Values estimated by a neural network for known or invented materials (not simulated directly):

Calculations on the In0.1875Ga0.8125As0.5P0.5/AlxGa1−xAs (x = 0.9375) interface, pseudomorphic on GaAs(110) with ML-HSE06 + spin-orbit coupling (remark: this method failed a lab check) yield a hole barrier from the first layer into the second of 0.33 eV.

Calculations on orthorhombic Y3TaO7(100)/hexagonal Mg(0001) with ML-r2SCAN+rVV10 (remark: this method failed a lab check) yield a work of separation of 1.01 J/m².

Calculations on LaMgSiBiS6 in R3 with ML-DFT-r2SCAN yield an electronic permittivity by r2SCAN of 6.80.

With ML-r2SCAN+rVV10 with HSE06 band edges, we obtain for B1 NaH(100) grown on rhombohedral Sb2Te3(0001) a valence offset (film less substrate) of -0.54 eV.

Calculations on the YIr2–InAlP2(110) interface with ML-r2SCAN with HSE06 band edges (remark: this method failed a lab check) yield an electron barrier of 0.94 eV.

With ML-DFT-r2SCAN, we obtain for Fe88Mo9Ni3 glass (remark: a learned potential made the glass; the modulus is about 15% above a fully relaxed glass's) a Young's modulus of 149 GPa.

Calculations on amorphous Si26Se55Te19 with an ML model of a learned potential yield a density of 3.59 g/cm³.

With ML-r2SCAN+rVV10, we obtain for amorphous Ge40Y13Se47 (remark: a learned potential made the glass) a density of 4.92 g/cm³.

With ML-r2SCAN+rVV10 with HSE06 band edges, we obtain for defect chalcopyrite ZnAl2Te4(100) grown on cubic Ge(111) a valence offset (film less substrate) of -0.97 eV.

With ML-r2SCAN+U, we obtain for FeHf3F15 in R-3c (evaluated at temperature T = 300 K) an isotopically pure lattice thermal conductivity of 3.15 W/(m K).

Calculations on La15Ti4Ir12 in Fm-3m with ML-DFT (LDA) yield a bulk modulus of 91 GPa.

Calculations on Ba3UZnI2O12 in Fm-3 with ML-DFT-r2SCAN yield a bulk modulus of 98 GPa.

With ML-DFT-HSE06, we obtain for BeSn2O5 in Cmcm (remark: without LO-TO splitting) a highest zone-center phonon of 908 cm⁻¹.

With ML-DFT-HSE06, we obtain for Cs6AlSb3 in P21/m an electronic permittivity of 6.36.

Calculations on amorphous H49Si23Co20O8 (mass density 2.437 g cm⁻³) with ML-r2SCAN+rVV10 (remark: a learned potential made the glass) yield a formation energy of -0.17 eV/atom.

With ML-r2SCAN+rVV10, we obtain for Sr4CoTe5 in I4 (evaluated at temperature T = 300 K) an isotopically pure lattice thermal conductivity of 1.95 W/(m K).